Compound & Symmetry & System & Functional & Remark & Result \\
\hline
Cu2Mg28InAlO32 & Cmmm & (131) surface, from the bulk band edges & ML-HSE06 & - & ionization potential (IP) 3.69 eV \\
YInO₃/Ba₀.₅Sr₀.₅Zr₀.₇₅Sn₀.₂₅O₃ heterojunction (substrate: LaGa₀.₅Sc₀.₅O₃(001)) & - & - & an ML model of a dielectric-dependent hybrid+SOC & this method failed a lab check & conduction band lineup (second layer measured from the first layer) 0.46 eV \\
Sr₂RuO₅(OH) & P1 & - & ML-r2SCAN & - & effective hole mass 9.3 m_e \\
K₃NaY₃HoO₈ & P2/m & - & ML-r2SCAN & - & K0 89 GPa \\
1L PtSe₂ contacted by RuAl (110) & - & - & ML-r²SCAN+rVV10 with HSE06 band edges & this method failed a lab check & electron injection barrier 1.11 eV \\
TlPr3O6 & Cmc21 & (110) surface & ML-r²SCAN+U+rVV10 & - & surface energy 1.05 J m⁻² \\
Sc₃Cu₃P₄ (scandium copper phosphide) & R-3m & - & ML-HSE06 & - & predicted energy band gap 0.00 eV \\
CsRhSi₂O₆ & C2/c & (1 1 0) surface plane & ML-r2SCAN & - & surface energy 0.95 J m⁻² \\